# Predictions of a model fitted to DFT for known or invented materials (not simulated directly)

a-W73Y20K7 (at.%) by ML-DFT-r2SCAN (remark: a learned potential made the glass) → density 12.32 g/cm3
amorphous Hf40Co28Ge24Zr8 oxide by ML-r2SCAN+rVV10 (remark: a learned potential made the glass) → density 6.96 g/cm3
glassy Al44W4B52 (at.%) by ML-DFT-r2SCAN (remark: a learned potential made the glass) → density 4.22 g/cm3
amorphous Hf43Al31Si26 oxynitride with 50% N by ML-r2SCAN+rVV10 (remark: a learned potential made the glass) → density 6.46 g/cm3